Task: estimate the ML-HSEsol result for Ba5Sc2Zn3Sb3Te17 [P-1, No. 2].
Answer: high-frequency dielectric constant ε_∞ 10